Estimated by a model fitted to DFT

monoclinic HfO2, interstitial Fe atom, q = +3 by estimated r2SCAN => migration energy 3.34 eV
4H-SiC, N on C's site next to Se on Si's site by ML-estimated HSE06 => complex binding energy, N_C(+1) + Se_Si(0) + 2 e⁻ → N_C–Se_Si(-1) 1.7 eV
wurtzite BeO (space group P63mc), Mg_Be substitution next to Sr on the Be site by ML-HSE06 (remark: shallow levels aren't counted) => +2/+1 ionization level above the VBM 0.34 eV
WC-type TaN, Ru_N-V_N pair by ML-estimated r2SCAN => diffusion barrier 4.88 eV